Sc3AlTe2 in R-3m was studied in ML-r2SCAN meta-GGA, where its ρ(300 K) equals 39.1 μΩ·cm. The (151) face of Ac4La2Pb3S12 in C2221 was studied in ML-r2SCAN meta-GGA, where its surface energy per unit area equals 0.59 J/m².